Predictions of a model fitted to DFT for real and hypothetical materials (not first-principles results)

[ML-DFT-r2SCAN] amorphous Sb73Fe27 oxynitride with 32% N (remark: a learned potential made the glass): predicted bandgap with tail states = 1.78 eV
[ML-DFT-r2SCAN] a-Si0.46Al0.35Sr0.19O0.852N0.522 (remark: a learned potential made the glass): predicted bandgap with tail states = 3.25 eV